Estimates, from a fitted model

Columns: ML-estimated energy gap [eV]; ML-estimated formation enthalpy per atom [eV/atom]
Ba3SnW5O20, 3.82 -2.54
Rb4Hf3Se14, 1.92 -1.12
La4Ni(SbS5)2, 1.27 -1.59
CsK5Te3, 2.66 -1.23
Rb2LiCoCl6, 2.81 -1.77
Sn0.25Pd0.75F4, 2.24 -1.58
ZnGa4Te7, 1.46 -0.51
Rb2NaNbSe4, 2.42 -1.21
Li2NdO3, 4.76 -2.77
La0.85Bi1.15S3, 1.04 -1.22
MnBiBrO2, 2.39 -1.49
Cu2.09Zn1.0282Be0.0318Ge0.95Se4 (I-4), 1.39 -0.46
RbMg4In5O12, 3.66 -2.29
Y3CuGeS7, 2.50 -1.67
Sm2SiO5, 6.09 -3.68
Er4Na5Si4O16F, 6.60 -3.29
Li0.3Zn0.7Ge1.5Ga0.5P3, 1.94 -0.29
Na3WBrO4, 4.80 -2.19
Ba6InB3S12, 2.92 -1.65
Zn0.55S0.1Ga0.45P0.9, 1.94 -0.49
Ba7MnW4O21, 2.42 -2.83
Cs2KYBr6, 5.38 -2.19
In1.2Bi0.8Se3, 0.95 -0.47
Te0.94S0.06, 0.44 -0.01
Ag6VO5Br, 1.84 -0.83
BaTi4Cu3O12, 1.77 -2.61
Mg2Sn0.96Si0.04GeP4, 1.99 -0.41
Ba0.01Sr0.99MgO2, 5.70 -3.03
BPS1.2O2.8, 5.81 -1.94
Bi8IO10Cl3, 2.70 -1.28
Cu2ZnGe0.74Si0.26Se4, 1.49 -0.46
RbYTe3O8, 3.51 -1.86